| compound | functional | remark | W_sep [J m⁻²] |
|---|---|---|---|
| bilayer FeCoTe4 | ML-r2SCAN+rVV10 | this method failed a lab check | 0.566 |